Surrogate-model predictions

Crystal; Symmetry; System; Method; Result
monoclinic hafnium(IV) oxide; P21/c; complex of a sodium-on-hafnium substitution and a zirconium-on-hafnium substitution; ML-predicted HSE06; complex binding energy (isolated defects minus complex) for (Na_Hf-Zr_Hf)^{0} formed from Na_Hf^{0} + Zr_Hf^{0} 0 eV
AlN (aluminium nitride); -; complex of an antimony-on-aluminum substitution and a silicon-on-aluminum substitution; estimated HSE06; complex binding energy (isolated defects minus complex) for (Sb_Al-Si_Al)^{+} formed from Sb_Al^{0} + Si_Al^{+} 0.32 eV
corundum (aluminum(III) oxide); -; complex of a lithium-on-aluminum substitution and the cobalt interstitial; surrogate HSE06; complex binding energy (isolated defects minus complex) for (Li_Al-Co_i)^{3-} formed from Li_Al^{2-} + Co_i^{-} -0.23 eV
ordered Hf0.5Zr0.5O2; Pc; complex of a sodium-on-zirconium substitution and a zirconium vacancy, alloy with ordered site occupancy; surrogate HSE06; complex binding energy (isolated defects minus complex) for (Na_Zr-V_Zr)^{-} formed from Na_Zr^{-} + V_Zr^{0} 1.41 eV
A-lanthanum sesquioxide; -; complex of a copper-on-lanthanum substitution and an oxygen-on-lanthanum antisite defect; ML-HSE06; complex binding energy (isolated defects minus complex) for (Cu_La-O_La)^{-} formed from Cu_La^{2-} + O_La^{+} 0.92 eV
GaN (gallium mononitride); -; complex of a sulfur-on-nitrogen substitution and the beryllium interstitial; ML-HSE06; complex binding energy (isolated defects minus complex) for (S_N-Be_i)^{+} formed from S_N^{+} + Be_i^{2+} + 2 e⁻ -0.38 eV
quartz-type germanium(IV) oxide; -; complex of a tin-on-germanium substitution and the fluorine interstitial; ML-HSE06; complex binding energy (isolated defects minus complex) for Fermi level at the host's own trapped hole's level 0.11 eV
bixbyite diindium trioxide; Ia-3; complex of a silver-on-indium substitution and a scandium-on-indium substitution; surrogate HSE06; complex binding energy (isolated defects minus complex) for Fermi level at the host's own trapped hole's level 0.07 eV
Si (elemental silicon); -; complex of gallium at a substitutional site and phosphorus at a substitutional site; estimated HSE06; complex binding energy (isolated defects minus complex) for neutral defects 1.93 eV
4H-carborundum; P63mc; complex of a gallium-on-carbon substitution and a phosphorus-on-carbon substitution; ML-predicted HSE06; complex binding energy (isolated defects minus complex) for Fermi energy at the valence band edge -0.32 eV
2H-WSe2; P63/mmc; As on Se's site next to O on Se's site; ML-predicted HSE06; complex binding energy (isolated defects minus complex) for Fermi energy at the conduction band edge 0.01 eV
ZnO (zinc monoxide); -; complex of a gallium-on-zinc substitution and a lanthanum-on-zinc substitution; ML-estimated HSE06; complex binding energy (isolated defects minus complex) for (Ga_Zn-La_Zn)^{2+} formed from Ga_Zn^{+} + La_Zn^{+} -0.39 eV
hexagonal boron nitride; -; complex of a fluorine-on-nitrogen substitution and the vanadium interstitial; ML-predicted HSE06; complex binding energy (isolated defects minus complex) for (F_N-vanadium_i)^{4+} formed from F_N^{2+} + vanadium_i^{2+} -2.75 eV
2H-moly disulfide; P63/mmc; complex of a chlorine-on-sulfur substitution and an iodine-on-sulfur substitution; ML-predicted HSE06; complex binding energy (isolated defects minus complex) for (Cl_S-I_S)^{+} formed from Cl_S^{0} + I_S^{+} 0.01 eV
hafnon (hafnium(IV) silicate); -; complex of a germanium-on-hafnium substitution and a zinc-on-silicon substitution; ML-estimated HSE06; complex binding energy (isolated defects minus complex) for (Ge_Hf-Zn_Si)^{2-} formed from Ge_Hf^{0} + Zn_Si^{2-} 0.51 eV
GaP (gallium monophosphide); -; complex of a manganese-on-gallium substitution and a niobium-on-gallium substitution; ML-HSE06; complex binding energy (isolated defects minus complex) for neutral defects 1.14 eV